ML-DD-RSH-CAM predicts that Ga_Ge in trigonal Ge3TeSe2 (space group P3m1) (remark: further charges may be stable) has a charge-state transition level (0/−1) referenced to the VBM of 0.06 eV.
ML-r²SCAN+rVV10 gives amorphous C73H27 at 2.618 g/cm³ (remark: a learned potential made the glass) a Young's modulus (Y) of 466 GPa.
ML-r²SCAN+rVV10 predicts that monoclinic Ba8AsS4 (space group C2/m) has a modulus of rigidity of 7.6 GPa.
ML-BEEF-vdW, on RPBE's structures predicts that the (001) surface of BaPtBi2 (space group Cmmm) has an E_ads(H) from BEEF-vdW of 0.06 eV.
ML-r2SCAN predicts that the (101) face of tetragonal Sc4Co4Ge7 (space group I4/mmm) has an E_surf of 1.51 J m-2.
an ML model of a learned potential predicts that amorphous gallium-germanium-selenium-sulfur (8 at.% Ga, 14 at.% Ge, 47 at.% Se and 31 at.% S) has a mass density ρm of 3.50 g cm⁻³.
ML-r²SCAN+D4 gives the (221) face of cubic Li2MgSi (space group Fm-3m) an E_surf of 0.78 J m-2.
ML-HSE06 with spin-orbit coupling where it matters, over all directions gives orthorhombic Ra5EuSb2SO6 (space group Ima2) a me* of 0.53 m_e.
ML-r2SCAN predicts that As as a dilute alloying solute in cubic niobium (space group Im-3m) has an enthalpy of solution from the pure element of -1.24 eV.
ML-r²SCAN+rVV10 predicts that cubic Na2MgF4 (space group Fd-3m) has an estimated band gap of 7.14 eV.
ML-r²SCAN+rVV10 predicts that orthorhombic CaPb3Se4 (space group Cmmm) has an isotopically pure average lattice thermal conductivity at 300 K (r2SCAN, BTE) of 1.64 W/m·K.
ML-r2SCAN gives the (113) surface of Ba2CaPd3O6 (space group Fmmm) (from the bulk band edges) an ionization energy of 4.47 eV.